{"formula": "Ge3WN6", "sg": "C2/c", "case": "S replacing N (S_N)", "xc": "ML-r²SCAN with HSE06 band edges", "remark": "further charges may be stable", "(1+/0) defect level above the top of the valence band [eV]": 2.39}
{"formula": "magnesium scandium sulfide (MgSc2S4)", "sg": "Fd-3m", "case": "Mg-on-Sc antisite defect (Mg_Sc)", "xc": "ML-HSE", "remark": "further charges may be stable", "(1+/0) defect level above the top of the valence band [eV]": 0.21}
{"formula": "copper indium disulfide (CuInS2)", "sg": "P-4m2", "case": "Rb replacing S (Rb_S)", "xc": "ML-HSE", "remark": "further charges may be stable", "(1+/0) defect level above the top of the valence band [eV]": 0.94}
{"formula": "chalcopyrite copper aluminium ditelluride", "case": "Te-on-Al antisite defect (Te_Al)", "xc": "ML-r²SCAN+rVV10 with HSE06 band edges", "remark": "further charges may be stable", "(1+/0) defect level above the top of the valence band [eV]": 0.45}
{"formula": "ordered GaAs0.75P0.25", "sg": "I-42m", "case": "P vacancy (V_P)", "xc": "ML-r²SCAN+rVV10 with HSE06 band edges", "remark": "further charges may be stable", "(1+/0) defect level above the top of the valence band [eV]": 0.79}
{"formula": "AgZn3GaS5", "sg": "P1", "case": "Cl replacing S (Cl_S)", "xc": "ML-DD-RSH-CAM", "remark": "further charges may be stable", "(1+/0) defect level above the top of the valence band [eV]": 3.31}
{"formula": "KCdSb", "sg": "P4/nmm", "case": "Dy on Cd's site", "xc": "ML-HSE", "remark": "further charges may be stable; 4f levels left out", "(1+/0) defect level above the top of the valence band [eV]": 0.34}
{"formula": "ordered GeSe0.875S0.125", "sg": "Cc", "case": "Sb replacing Ge (Sb_Ge)", "xc": "ML-DD-RSH-CAM", "remark": "further charges may be stable", "(1+/0) defect level above the top of the valence band [eV]": 1.16}
{"formula": "Be27PoS26", "sg": "P3m1", "case": "Be vacancy (V_Be)", "xc": "ML-r²SCAN with HSE06 band edges", "remark": "further charges may be stable", "(1+/0) defect level above the top of the valence band [eV]": 0.01}
{"formula": "ordered ZnTe0.5Se0.5", "sg": "Cm", "case": "Br replacing Te (Br_Te)", "xc": "ML-HSE", "remark": "further charges may be stable", "(1+/0) defect level above the top of the valence band [eV]": 2.08}
{"formula": "La10Se19", "sg": "P42/n", "case": "Br replacing Se (Br_Se)", "xc": "ML-r²SCAN+rVV10 with HSE06 band edges", "remark": "further charges may be stable", "(1+/0) defect level above the top of the valence band [eV]": 1.01}
{"formula": "CdGa4As4S", "sg": "R3m", "case": "Ge replacing Ga (Ge_Ga)", "xc": "ML-r²SCAN with HSE06 band edges", "remark": "further charges may be stable", "(1+/0) defect level above the top of the valence band [eV]": 1.23}
{"formula": "ordered Ga0.5Al0.5As", "sg": "R3m", "case": "As-on-Ga antisite defect (As_Ga)", "xc": "ML-HSE", "remark": "further charges may be stable", "(1+/0) defect level above the top of the valence band [eV]": 0.95}
{"formula": "Be3SeTe2", "sg": "Immm", "case": "Te-on-Se antisite defect (Te_Se)", "xc": "ML-r²SCAN with HSE06 band edges", "remark": "further charges may be stable", "(1+/0) defect level above the top of the valence band [eV]": 0.01}
{"formula": "strontium metaniobate (SrNb2O6)", "sg": "Pbam", "case": "O self-interstitial (O_i)", "xc": "ML-r²SCAN with HSE06 band edges", "remark": "further charges may be stable", "(1+/0) defect level above the top of the valence band [eV]": 1.33}
{"formula": "ordered In0.75Al0.25As", "sg": "P-43m", "case": "vanadium replacing Al", "xc": "ML-HSE", "remark": "further charges may be stable", "(1+/0) defect level above the top of the valence band [eV]": 0.01}
{"formula": "Sn2SiS4", "sg": "Cm", "case": "Sn self-interstitial (Sn_i)", "xc": "ML-r²SCAN+rVV10 with HSE06 band edges", "remark": "further charges may be stable", "(1+/0) defect level above the top of the valence band [eV]": 1.03}
{"formula": "LaP8", "sg": "P-1", "case": "O replacing P (O_P)", "xc": "ML-HSE", "remark": "further charges may be stable", "(1+/0) defect level above the top of the valence band [eV]": 0.59}
{"formula": "In2Se3", "sg": "P61", "case": "Sn on In's site", "xc": "ML-r²SCAN with HSE06 band edges", "remark": "further charges may be stable", "(1+/0) defect level above the top of the valence band [eV]": 1.44}
{"formula": "platinous sulfide (PtS)", "sg": "P42/mmc", "case": "P replacing S (P_S)", "xc": "ML-r²SCAN with HSE06 band edges", "remark": "further charges may be stable", "(1+/0) defect level above the top of the valence band [eV]": 0.23}
{"formula": "Al2CS", "sg": "P-4m2", "case": "H interstitial defect (H_i)", "xc": "ML-DD-RSH-CAM", "remark": "further charges may be stable", "(1+/0) defect level above the top of the valence band [eV]": 1.25}
{"formula": "elpasolite Cs2NaErCl6", "case": "Ba replacing Cs (Ba_Cs)", "xc": "ML-r²SCAN+rVV10 with HSE06 band edges", "remark": "further charges may be stable; 4f levels left out", "(1+/0) defect level above the top of the valence band [eV]": 5.67}
{"formula": "Ba4SbAsO", "sg": "I4mm", "case": "As vacancy (V_As)", "xc": "ML-HSE", "remark": "further charges may be stable", "(1+/0) defect level above the top of the valence band [eV]": 1.32}
{"formula": "ErAlO3", "sg": "Pnma", "case": "Rh on Er's site", "xc": "ML-HSE", "remark": "further charges may be stable; 4f levels left out", "(1+/0) defect level above the top of the valence band [eV]": 0.82}
{"formula": "HgBe2Se3", "sg": "Cc", "case": "Se on Be's site", "xc": "ML-HSE", "remark": "further charges may be stable", "(1+/0) defect level above the top of the valence band [eV]": 0.72}
{"formula": "SrSn7P10", "sg": "P1", "case": "P vacancy", "xc": "ML-HSE", "remark": "further charges may be stable", "(1+/0) defect level above the top of the valence band [eV]": 0.67}
{"formula": "potassium tetraoxotechnetate(VII) (KTcO4)", "sg": "I41/a", "case": "Mo replacing Tc (Mo_Tc)", "xc": "ML-DD-RSH-CAM", "remark": "further charges may be stable", "(1+/0) defect level above the top of the valence band [eV]": 3.24}
{"formula": "CaSi7P10", "sg": "P1", "case": "P vacancy", "xc": "ML-HSE", "remark": "further charges may be stable", "(1+/0) defect level above the top of the valence band [eV]": 0.96}
{"formula": "ScSbSe3", "sg": "P21/m", "case": "Se vacancy (V_Se)", "xc": "ML-r²SCAN+rVV10 with HSE06 band edges", "remark": "further charges may be stable", "(1+/0) defect level above the top of the valence band [eV]": 0.32}
{"formula": "Ca2C", "sg": "Fm-3m", "case": "Ca self-interstitial (Ca_i)", "xc": "ML-r²SCAN with HSE06 band edges", "remark": "further charges may be stable", "(1+/0) defect level above the top of the valence band [eV]": 1.22}
{"formula": "FePS", "sg": "P21/c", "case": "N replacing S (N_S)", "xc": "ML-r²SCAN with HSE06 band edges", "remark": "further charges may be stable", "(1+/0) defect level above the top of the valence band [eV]": 0.56}
{"formula": "Ba2B4Se13", "sg": "P21/c", "case": "Au replacing Se (Au_Se)", "xc": "ML-HSE", "remark": "further charges may be stable", "(1+/0) defect level above the top of the valence band [eV]": 0.61}